Approximate values: calculated results with some random noise added.

As for Sb diffusing interstitially in magnesium oxide (Fm-3m, rock-salt, q = -1), the 3D migration barrier with approximate r2SCAN comes out at 1.2 eV.
Entry for V_{Cu}-mediated Pd_{Cu} diffusion in copper (Fm-3m, fcc): approximate r2SCAN solute–vacancy binding energy E_b (E_b > 0 for attraction) = about 0.03 eV.
Approximate HSE06 predicts the 3D migration barrier for vanadium diffusing interstitially in silicon carbide (F-43m, 3C, q = +2, unpaired electrons: 3) (remark: If the spin changes on the way, to 1 unpaired electrons, the barrier in r2SCAN could be as low as 2.49 eV; If the spin changes on the way, to 1 unpaired electrons, the barrier in HSE06 could be as low as 2.58 eV) to be about 2.81 eV.
For Zn-site In neighboring O-site F in wurtzite zinc oxide (P63mc), we find the approximate HSE06 ε(2+/0) − E_v to be 2.72 eV.
Question: For Ga-site Sc neighboring N-site C in wurtzite gallium nitride (remark: the host may rearrange around C_N(+3)), what is the binding energy of the complex (C_{N}^3+ + Sc_{Ga}^0 → (C_{N}–Sc_{Ga})^3+, > 0 is attractive) in approximate HSE06? Answer: 0.1 eV.
In the case of the interface of GaP with GaAs0.25P0.6875Sb0.0625 on In0.125Ga0.875P(001), the barrier height for holes going from GaP to GaAs0.25P0.6875Sb0.0625 from approximate HSE06 + SOC is about -0.3 eV.
Question: For V_{Ta}-mediated In_{Ta} diffusion in tantalum (Im-3m, bcc), what is the vacancy formation energy (VFE) in approximate r2SCAN? Answer: 3.28 eV.
In approximate HSE06 + SOC, the barrier height for electrons going from GaP to AlAs0.4375P0.5625 associated with the interface of GaP with AlP0.5625As0.4375 on AlP(001) is -0.64 eV.
Approximate r2SCAN+rVV10 with HSE06 band edges puts the barrier height for electrons going from InGaO3 to Ca3GeO for the orthorhombic Ca3GeO(110)/hexagonal InGaO3(0001) interface at 1.37 eV.
For the F interstitial neighboring Hf-site Sn in monoclinic hafnium oxide (remark: Sn_Hf–F_i(+1) can rearrange into a lower defect; Sn_Hf–F_i(+1) is lower with its parts further apart; Sn_Hf–F_i can rearrange into a lower defect), the ε(+/0) − E_v at the approximate r2SCAN level of theory is about 0.55 eV.
The E_c − ε(0/−) for Ge at a substitutional site neighboring Au at a substitutional site in diamond cubic silicon (Fd-3m), according to approximate HSE06, is 0.30 eV.
The approximate r2SCAN value of the 3D migration barrier for Ru diffusing interstitially in boron arsenide (F-43m, zinc-blende, q = 0, unpaired electrons: 2) is about 2.5 eV.
The approximate HSE06 result for the binding energy of the complex (F_{O}^+ + V_{Al}^3- → (F_{O}–V_{Al})^2-, > 0 is attractive) of F on O's site next to a vacancy of Al in theta-Al2O3 (C2/m) (remark: v_Al(-3) may not be converged) is 2.86 eV.
